Estimates for ideal, clean interfaces

ML-estimated r²SCAN+rVV10 gives P4/mmm FePt(001) on P42/mnm MoO2(101) a work of separation of 2.71 J/m². ML-estimated r²SCAN+rVV10 predicts that Ta2GaC(0001) (P63/mmc) on a NbRu(111) (P4/mmm) substrate has a work of separation of 5.18 J/m². ML-estimated r²SCAN+rVV10 predicts that Gd2BiO2(001) (I4/mmm) on a FeS2(100) (Pa-3) substrate (remark: this method failed a lab check: work of separation) has a work of separation of 2.7 J/m². ML-estimated r²SCAN+rVV10 gives Nb3Au(110) (Pm-3n) on a ZrGe(010) (Pnma) substrate a work of separation of 4.22 J/m². ML-estimated r²SCAN+rVV10 predicts that Rb2HgO2(001) (I4/mmm) on a Li3NbO4(100) (I-43m) substrate has a work of separation of 0.48 J/m². ML-estimated r²SCAN+rVV10 predicts that Ni3Sn4(20-1) (C2/m) on a V3B4(110) (Immm) substrate has a work of separation of 3.18 J/m². ML-estimated r²SCAN+rVV10 gives MgSe2(110) (Pa-3) on a CoF2(110) (P42/mnm) substrate a work of separation of 1.3 J/m². ML-estimated r²SCAN+rVV10 gives FeAl6(100) (Cmcm) on a LaMg2(110) (Fd-3m) substrate a work of separation of 2.43 J/m². ML-estimated r²SCAN+rVV10 predicts that Pm-3m ThTe(111) on P6322 Ni3N(0001) has a work of separation of 3.97 J/m². ML-estimated r²SCAN+rVV10 predicts that P6/mmm La10Si8O3(10-10) on Pm-3m ScRh3(111) has a work of separation of 3.24 J/m². ML-estimated r²SCAN+rVV10 predicts that Fm-3m TiC(100) on R-3m SrNiF6(10-10) (remark: this method failed a lab check: work of separation) has a work of separation of 1.64 J/m². ML-estimated r²SCAN+rVV10 predicts that a film of Cr(110) on Ni2B(112) (remark: this method has passed no lab check, and failed one on pairs that react) has a work of separation of 4.52 J/m². ML-estimated r²SCAN+rVV10 predicts that a film of Fe(110) on Ta2Si(101) (remark: this method has passed no lab check, and failed one on pairs that react) has a work of separation of 4.56 J/m². ML-estimated r²SCAN+rVV10 gives Hf2S(10-12) (P63/mmc) on a Be(0001) (P63/mmc) substrate a work of separation of 2.94 J/m². ML-estimated r²SCAN+rVV10 gives ZnTe(110) (F-43m) on a NbFeSb(110) (F-43m) substrate a work of separation of 1.99 J/m². ML-estimated r²SCAN+rVV10 predicts that Mo(110) (Im-3m) on a MoN(10-11) (P63mc) substrate has a work of separation of 4.27 J/m².